ML estimates for real and hypothetical materials (not first-principles results).

Task: estimate the ML-r²SCAN+rVV10 with HSE06 band edges result for a CdAs$_{2}$O$_{6}$(10$\bar{1}$1)/YVO$_{4}$(110) stack.
Answer: valence-band offset (CdAs$_{2}$O$_{6}$ minus YVO$_{4}$) 0.00 eV

Q: What does ML-r²SCAN+rVV10 with HSE06 band edges give for an InBr(110)/GdNbO$_{4}$(110) stack (remark: 4f levels left out)?
A: The valence-band offset (InBr minus GdNbO$_{4}$) is 2.94 eV.

Q: What does ML-r²SCAN+rVV10 with HSE06 band edges give for a trigonal La$_{2}$O$_{3}$(01$\bar{1}$1)/KCuO$_{2}$(010) stack, coincidence cell 2?
A: The valence-band offset (La$_{2}$O$_{3}$ minus KCuO$_{2}$) is -0.23 eV.

Q: What does ML-r²SCAN+rVV10 with HSE06 band edges give for F-43m CuCl(110) on Pmmm KAuO2(011)?
A: The valence-band offset (CuCl minus KAuO$_{2}$) is 1.09 eV.